Estimates from a network trained on simulations for possibly hypothetical materials:

When PtZnSi (P-62m) is calculated with ML-r²SCAN, the Young modulus is 108 GPa.